crystal	space group	system	functional	remark	result
NaCuSi6As6	P2/m	Sn on Na's site	ML-HSE06 hybrid DFT	further charges may be stable	charge-state transition level (0/+1) referenced to the VBM 1.28 eV
zinc oxide	No. 186	sulfur dopant on an oxygen site	an ML model of the study of a defect (r2SCAN, against HSE06's band edges)	further charges may be stable	defect formation enthalpy at mid-gap E_F under the growth conditions most favourable to the defect 0.88 eV
Zn2Si2SbAs3	C2	Ge on As's site	ML-DD-RSH-CAM	further charges may be stable	charge-state transition level (−1/0) referenced to the VBM 0.12 eV
Ti2PdSi2	P4/mbm	(221) surface	ML-r2SCAN meta-GGA	-	electron work function 4.36 eV